{"compound": "Ba1 Co4 Sn6", "space_group": "#121", "method": "ML-r2SCAN meta-GGA", "permittivity at 633 nm (ε2)": 28.6}